Estimates for ideal, clean interfaces

| Formula | Functional | Remark | Result |
|---|---|---|---|
| R-3m PdCoO2(01-12) on P-62m SrAs(10-10) | estimated r²SCAN+rVV10 | this method failed a lab check: work of separation | work of separation per unit area 1.8 J/m^2 |
| Pd(001)/Pd2Si(0001) interface | estimated r²SCAN+rVV10 | this method has passed no lab check, and failed one on pairs that react | interface separation energy 3.4 J/m^2 |